ML-DFT-PBEsol gives CoNi2B3 [#63] a shear modulus of elasticity of 126 GPa.

ML-DFT-r2SCAN predicts that a dilute Zn solute in Rh [Fm-3m] has a heat of solution ΔH_sol from the pure element of -0.59 eV.

ML-DFT-r2SCAN predicts that Sc2NbGa8CN [P1] has an estimated band-gap energy of 0.00 eV.

ML-r²SCAN+rVV10 predicts that single-layer SnSe/Pb (111) has an unrelaxed W_sep of 0.51 J/m².

ML-DFT-HSE06 gives the (0001) surface of BaSb2Te4 [R-3m] (from the bulk band edges) an E_vac − E_VBM of 5.18 eV.

ML-r²SCAN+rVV10 predicts that Ba3InRhO6 [#167] has a shear modulus of elasticity of 55 GPa.

ML-DFT-r2SCAN predicts that the (010) surface of AgPSe [Pnma] has an E_surf of 0.30 J/m².

ML-r²SCAN+rVV10 gives C9H13N3O4 [P-1] an average electron effective mass of 7.1 m₀.

ML-r²SCAN+rVV10 with HSE06 band edges gives orthorhombic Gd3GaO6 (110) contacted by trigonal TiTe2 (0001) (remark: this method failed a lab check; 4f levels left out) a φBn of 3.92 eV.

an ML model of the study of a defect (r²SCAN+rVV10, against HSE06's band edges) gives a Fe_{Zn} center in ordered Cd0.75Zn0.25Te [#121] (remark: further charges may be stable) a ΔHf of the defect at EF = E_VBM + Eg/2 in its most favorable growth limit of 0.36 eV.

ML-r²SCAN+rVV10 gives Tl3Sc2SbTe6 [#12] an average electron effective mass of 0.34 m₀.

ML-DFT-HSE06 gives Sr6GaSn2Ge2Ir9 [#65] an estimated band-gap energy of 0.00 eV.